ScMn3Fe12Pd2 (Cmmm)
functional: ML-r2SCAN meta-GGA
estimated E_gap: 0.0 eV

amorphous Al64Ca18B18 oxide
functional: ML-r2SCAN with HSE06's shift
remark: a learned potential made the glass; this method failed a lab check
estimated Tauc gap: 5.9 eV

Cs2PtTeSe6 (P-3m1)
functional: ML-r2SCAN meta-GGA
remark: without LO-TO splitting
highest optical phonon frequency at Γ: 231 cm-1

Cu2CrGaSe4 (I-42m, No. 121)
functional: ML-r2SCAN+rVV10
incompressibility: 72 GPa

C10H12IN3O (P-1, No. 2), vacancy on the iodine sublattice
functional: ML-DD-RSH-CAM
remark: further charges may be stable
(0/+1) defect level above the top of the valence band: 2.9 eV

Si0.21As0.16Sb0.44Te0.19 glass
functional: ML-r2SCAN+rVV10
remark: a learned potential made the glass
gravimetric density: 5.3 g cm⁻³

Nb4N2SbP (P-6m2, No. 187)
functional: ML-r2SCAN meta-GGA
plasma energy ħω_p: 4.3 eV

Hf6Zr5Ti4S30 (I4/m, No. 87)
functional: ML-r2SCAN0
εs: 36

Mg2MoO3 (C2/c, No. 15)
functional: ML-HSE06 hybrid DFT
εs: 11

Lu8Hf3Se18 (C2), Hf vacancy
functional: ML-r2SCAN with HSE06 band edges
remark: further charges may be stable
(0/+1) defect level above the top of the valence band: 0.3 eV

H5BNCl (Cmc2_1, No. 36)
functional: ML-r2SCAN+rVV10
effective mass of holes: 2.9 m_e

1L PdS2 supported on NbS2
functional: ML-r2SCAN+rVV10 with HSE06 band edges
remark: this method failed a lab check
Schottky barrier height for electrons: 1.7 eV

MgO2 (Immm)
functional: ML-r2SCAN meta-GGA
electronic dielectric constant: 2.8

(001) La4SiAs2S surface (P2/m, No. 10)
functional: ML-r2SCAN+rVV10
vacuum work function: 3.7 eV

(010) GaAl3P4 surface (Pmn2_1, No. 31)
functional: ML-r2SCAN meta-GGA
ionization potential (IP): 5.8 eV

BaTiO3/LaScO3 heterojunction grown on NaNb0.75Sb0.25O3(001)
functional: an ML model of a dielectric-dependent hybrid+SOC
remark: this method failed a lab check
conduction band offset (LaScO3 relative to BaTiO3): 2.8 eV